{"compound": "C14H14S2", "space_group": "P21/c", "method": "ML-r2SCAN+rVV10", "remark": "without LO-TO splitting", "highest optical phonon frequency at Γ [cm-1]": 3176}
{"compound": "V4O7F5", "space_group": "P1", "method": "ML-r2SCAN+U", "remark": "without LO-TO splitting", "highest optical phonon frequency at Γ [cm-1]": 1038}
{"compound": "Ba2TiSi2O8", "space_group": "P4bm", "method": "ML-r²SCAN", "remark": "without LO-TO splitting", "highest optical phonon frequency at Γ [cm-1]": 1065}
{"compound": "In2GeS4", "space_group": "C2/m", "method": "ML-r²SCAN", "remark": "without LO-TO splitting", "highest optical phonon frequency at Γ [cm-1]": 307}
{"compound": "Ba2CrF6", "space_group": "Cmce", "method": "ML-r2SCAN+U", "remark": "without LO-TO splitting", "highest optical phonon frequency at Γ [cm-1]": 510}
{"compound": "Ca2ZnAsN", "space_group": "P21/m", "method": "ML-r²SCAN", "remark": "without LO-TO splitting", "highest optical phonon frequency at Γ [cm-1]": 625}
{"compound": "ScAlZn2Se5", "space_group": "P21212", "method": "ML-r²SCAN", "remark": "without LO-TO splitting", "highest optical phonon frequency at Γ [cm-1]": 401}
{"compound": "VCu4AgGe3Pt3O24", "space_group": "P-1", "method": "ML-r²SCAN", "remark": "without LO-TO splitting", "highest optical phonon frequency at Γ [cm-1]": 781}
{"compound": "UTiSe3", "space_group": "P2/m", "method": "ML-r2SCAN+rVV10", "remark": "without LO-TO splitting", "highest optical phonon frequency at Γ [cm-1]": 246}
{"compound": "Sr6GeO8", "space_group": "Fm-3m", "method": "ML-r²SCAN", "remark": "without LO-TO splitting", "highest optical phonon frequency at Γ [cm-1]": 504}
{"compound": "CsYCr2O8", "space_group": "P-3m1", "method": "ML-r²SCAN", "remark": "without LO-TO splitting", "highest optical phonon frequency at Γ [cm-1]": 1025}
{"compound": "Zr5Sc6Ge6Au6", "space_group": "C2", "method": "ML-r²SCAN", "remark": "without LO-TO splitting", "highest optical phonon frequency at Γ [cm-1]": 252}